Estimated by a model fitted to DFT

With ML-predicted r2SCAN+rVV10, we obtain for cubic InAs(110) on an orthorhombic YAlO3(100) substrate an interface separation energy of 0.59 J/m^2. With ML-predicted r2SCAN+rVV10, we obtain for I4/mcm CuAl2(110) on I4/mcm Ta2Si(112) an interface separation energy of 4.2 J/m^2. With ML-predicted r2SCAN+rVV10, we obtain for P4/nmm WO3(001) on Cmc21 Ge2ON2(110) an interface separation energy of 0.82 J/m^2. With ML-predicted r2SCAN+rVV10, we obtain for α-Th(111) on a hexagonal VB2(10-11) substrate an interface separation energy of 3.21 J/m^2. With ML-predicted r2SCAN+rVV10, we obtain for orthorhombic Bi2O2S(110) on a tetragonal PrSF(001) substrate an interface separation energy of 0.52 J/m^2. With ML-predicted r2SCAN+rVV10, we obtain for L12 ScRh3(111) on a cubic YIr2(111) substrate an interface separation energy of 4.41 J/m^2. With ML-predicted r2SCAN+rVV10, we obtain for the CuZn(110)/ZrSiO4(101) interface (remark: this method failed a lab check: a work of adhesion's change between two substrates) a work of interfacial separation per unit area of 1.19 J/m^2. Calculations on I4/mmm Pa(101) on Fm-3m Co2MnSi(111) with ML-predicted r2SCAN+rVV10 yield an interface separation energy of 4.89 J/m^2. With ML-predicted r2SCAN+rVV10, we obtain for cubic TmAu(111) on a cubic FeRh(110) substrate an interface separation energy of 2.94 J/m^2. Calculations on P4/mmm MnGa(001) on I41/amd YSi2(101) with ML-predicted r2SCAN+rVV10 yield an interface separation energy of 3.17 J/m^2. With ML-predicted r2SCAN+rVV10, we obtain for trigonal Ta2C(10-10) on a monoclinic Ta2Te3(20-1) substrate an interface separation energy of 1.77 J/m^2. Calculations on trigonal CaCd2As2(10-11) on a rhombohedral B(11-20) substrate with ML-predicted r2SCAN+rVV10 yield an interface separation energy of 1.55 J/m^2.